## K₆V₆Cd₃Si₂O₂₅(010) slab in P1
ML-r2SCAN+U results
ionization potential: 5.97 eV

## KBa₃NbO₆ in P1
ML-HSE06 results
predicted band gap: 4.66 eV

## Sc₄FeSb₂TeAs in P3m1
ML-r2SCAN results
bulk modulus: 75 GPa

## Mn₃Ir in contact with amorphous HfO₂
ML-r2SCAN results
remark: a learned potential made the glass; this method failed a lab check
effective work function: 4.24 eV

## TlYSe₂ in R-3m
ML-r2SCAN and r2SCAN+rVV10 results
electronic permittivity: 7.39

## AlGaAs₂ covered by amorphous Ge₀.₆Mg₀.₄O₁.₆
ML-r2SCAN with hybrid band edges results
remark: a learned potential made the glass; this method failed a lab check
electron barrier: 0.21 eV

## orthorhombic Ni₂Si(001)/Nowotny–Juza LiZnN(110) Schottky contact
ML-r2SCAN+rVV10 with HSE06 band edges results
remark: this method failed a lab check
electron barrier: 0.44 eV

## TaO2 in I41/a, (100) surface, from the bulk band edges
ML-HSE06 results
ionization potential: 4.59 eV

## tetragonal As₂O₅, Sn incorporated on the As sublattice
ML-HSE06 results
remark: further charges may be stable
transition level above valence band (0/-1): 0.99 eV

## InSe monolayer/TiSe₂ interface
ML-r2SCAN+rVV10 results
unrelaxed work of separation: 0.24 J/m²

## CrB₂Se₆ in I-42m
ML-HSE06 results
predicted band gap: 0.04 eV

## Zn₀.₃₇₅Cd₀.₆₂₅Se/Al₀.₅Ga₀.₅As₀.₇₅Sb₀.₂₅ heterostructure (substrate: Si₀.₂₅Ge₀.₇₅(001))
ML-HSE06 + spin-orbit coupling results
remark: this method failed a lab check
electron barrier from the first layer into the second: 0.81 eV

## Rb₂Si₄O₉ in P-62m, neutral missing Si atom, Si-rich chemical potentials
ML-r2SCAN+rVV10 results
formation energy: 12.90 eV

## K₂GeO₃(100) slab in P2₁/m, from the bulk band edges
ML-HSE06 results
ionization potential: 4.96 eV

## (Al₀.₅₆Sc₀.₄₄)₂O₃ glass
ML-r2SCAN results
remark: a learned potential made the glass
predicted gap with tail states: 4.13 eV

## Sr3TcH7 in P63/mmc
ML-r2SCAN results
hole mass: 6.6 m_e

## NbSi2 on Cd2SeTe(001)
ML-r2SCAN results
interface energy: 1.44 J/m²

## CsV₃O₈ in Cmcm
ML-r2SCAN results
remark: without LO-TO splitting
highest zone-center phonon: 1054 cm-1

## Cl in Al at 600 K
ML-r2SCAN results
free energy of segregation to grain boundaries: -1.41 eV

## CuBe2S3 in P3m1
ML-r2SCAN+rVV10 results
predicted band gap: 0.00 eV

## CuCeO₃ in R-3
ML-r2SCAN results
formation energy: -2.39 eV/atom

## CaN2 in C2/c
ML-r2SCAN results
resistivity at 300 K: 41.1 μΩ cm

## PdCu₂Zn₂ in Immm, Zn and Pd on each other's sites, charge: 0
ML-r2SCAN results
energy to exchange two nearby atoms: 0.38 eV

## NiSb on Ge(110)
ML-r2SCAN results
interface energy: 0.73 J/m²

## monolayer MoTe2 on Au(100)
ML-r2SCAN+rVV10 with HSE06 band edges results
remark: this method failed a lab check
electron barrier: 0.65 eV

## SrCdS₂ in P-4m2
an ML model of a calculation of effective masses (r2SCAN on HSE06's structure, without spin-orbit coupling) results
mean hole mass: 1.29 mₑ

## Na₂ZnGeS₄ in Pc
ML-r2SCAN results
shear modulus: 13.1 GPa

## CaNaBi in P6₃/mmc
ML-r2SCAN+rVV10 results
hole mass: 0.233 m_e

## Ba₂OTe in P4/nmm
ML-HSE06 results
electronic permittivity: 4.72

## CaMgBiI in P-3m1
ML-r2SCAN and r2SCAN+rVV10 results
static dielectric constant: 11.4

## SiMo6Se8 in R-3
ML-r2SCAN results
shear modulus: 22.5 GPa

## NdZnSi2Pd3Rh2 in Pm
ML-r2SCAN results
plasma frequency: 3.59 eV